Neural-network predictions for materials that may not exist

compound  symmetry  case  method  remark  result
CeMgZr3N6  No. 11  (0 0 1) facet, from the bulk band edges  ML-DFT-r2SCAN  -  ionization potential (IP) 4.38 eV
Sr2Fe2C4Se  No. 144  (10-10) facet  an ML model of the study of adsorption in HSE06 (starting from r²SCAN's structures)  -  HSE06 ΔE_ads(O) -0.45 eV
Bi(0001)/La-terminated X1 oxyorthosilicate-type La2SiO5(010)  -  -  ML-r²SCAN+rVV10 with HSE06 band edges  -  electron barrier height 2.87 eV
amorphous Al74Co21Te5 oxynitride with 50% N  -  -  ML-r²SCAN+rVV10  a learned potential made the glass  formation energy per atom -1.93 eV/atom
KSn2Sb2  No. 166  (01-18) facet  ML-DFT-r2SCAN  -  γ_surf 0.30 J/m²
ZrP  No. 198  -  ML-DFT-r2SCAN  -  bulk modulus B_0 142 GPa
amorphous Si81Y12La7 oxynitride with 28% N  -  -  ML-DFT-r2SCAN  a learned potential made the glass  formation energy per atom -2.48 eV/atom
Sr9Ge2As6P2  No. 38  -  ML-r²SCAN+rVV10  -  m_h 1.15 m_0
Sb(0001)/zircon-type ZrSiO4(100)  -  -  ML-r²SCAN+rVV10 with HSE06 band edges  -  electron barrier height 2.04 eV
BaCuBiP  No. 129  (1 0 2) facet  ML-r²SCAN+rVV10  -  γ_surf 0.60 J/m²
P6/mmm CoSn(0001) on R-3 CaMgC2O6(21-34)  -  -  ML-r²SCAN+rVV10  this method failed a lab check  W_sep 0.61 J/m²
glassy As45S55  -  -  ML-r²SCAN+D3  a learned potential made the glass  formation energy per atom -0.05 eV/atom